Formula & Space group & System & Functional & Remark & Result \\
\hline
ScRhGa2 & P4/mmm & (111) surface & ML-r²SCAN & - & work function 4.19 eV \\
ScRe4Si2(110) surface & Pnnm & - & ML-RPBE & - & adsorption energy of atomic hydrogen at the GGA-RPBE level -0.74 eV \\
magnesium cyanamide & R-3m & substitutional S impurity at the N site (S_{N}), growth conditions most conducive to defect formation & ML-r2SCAN with HSE06 band edges & further charges may be stable & ΔHf (EF = E_VBM + Eg/2) 4.66 eV \\
GdAlO3(001) (Pnma)/SrTe(100) (Fm-3m) heterojunction & - & - & ML-r2SCAN+rVV10 with HSE06 band edges & 4f levels left out & valence band discontinuity ΔEv (positive if higher in GdAlO3) -2.83 eV \\